Pd2B on CdSe(0001)
functional: ML-DFT-r2SCAN
specific interface energy γ<sub>i</sub>: 0.7 J m⁻²

Ti<sub>3</sub>SiC<sub>2</sub>/6H-SiC (0001) contact
functional: ML-DFT-r2SCAN
specific interface energy γ<sub>i</sub>: 0.4 J m⁻²

AuGa<sub>2</sub>/3C-SiC (100) contact
functional: ML-DFT-r2SCAN
specific interface energy γ<sub>i</sub>: 1.4 J m⁻²

CoAl/GaP (100) contact
functional: ML-DFT-r2SCAN
specific interface energy γ<sub>i</sub>: 1.3 J m⁻²

Ti<sub>3</sub>Rh<sub>5</sub>/CdS (0001) contact
functional: ML-DFT-r2SCAN
specific interface energy γ<sub>i</sub>: 0.6 J m⁻²

ScB12 on Si(110), with segregated Y
functional: ML-DFT-r2SCAN
specific interface energy γ<sub>i</sub>: 0.6 J m⁻²

YPt<sub>3</sub>/N-terminated diamond (100) contact
functional: ML-DFT-r2SCAN
specific interface energy γ<sub>i</sub>: 3.3 J m⁻²

NbSn<sub>2</sub>/Ge (110) contact
functional: ML-DFT-r2SCAN
specific interface energy γ<sub>i</sub>: 0.9 J m⁻²